Neural-network predictions:

We ran ML-r2SCANh on Rb2ScPu3O12 [C2, no. 5] and found that its predicted band gap is 2.03 eV. When ZnIn2C8N8 [P-3m1, no. 164] is calculated with ML-r2SCAN+rVV10, the predicted band gap is 4.42 eV. We ran ML-r²SCAN on Hf7Si3 [P-1, no. 2] and found that its predicted band gap is 0.00 eV. We ran ML-r2SCAN+rVV10 on C5H8N4O3 [P21] and found that its predicted band gap is 3.51 eV.